Formula	Space group	Theory	Estimated band-gap energy [eV]
tetragonal Cs4Al3GaF16	No. 115	ML-HSE	8.98